ML estimates for materials that may not exist (not simulated directly):

[ML-r2SCAN+U] Ru2O5 (Pba2): largest local moment = 1.2 μ_B
[ML-DFT (r2SCAN)] V2Ti2C3 (R-3m): largest local moment = 0.25 μ_B
[ML-r2SCAN+U] GeMoO3 (R3c): largest local moment = 1.6 μ_B
[ML-r2SCAN+U] MnRh2O4 (I4_1md): largest local moment = 4 μ_B
[ML-r2SCAN+rVV10] Cu15Cd8MoAs8Te8Se24 (P-1): largest local moment = 1.9 μ_B
[ML-DFT (r2SCAN)] Ru2Pd2Ir (P4_2/mnm): largest local moment = 0.5 μ_B
[ML-r2SCAN+U] Ac2NiCrBr6 (P-1): largest local moment = 3.6 μ_B
[ML-DFT (r2SCAN)] ScZn2MoO6 (Pc): largest local moment = 0.5 μ_B
[ML-r2SCANh] CuMgO2 (C2/m): largest local moment = 0.7 μ_B
[ML-DFT (r2SCAN)] Lu2IrO5 (Cmc2_1): largest local moment = 0.5 μ_B
[ML-DFT (r2SCAN)] Na3LiMo8O20 (Pmma): largest local moment = 0.6 μ_B
[ML-DFT (r2SCAN)] VCo4Ga5 (P4/mmm): largest local moment = 1.5 μ_B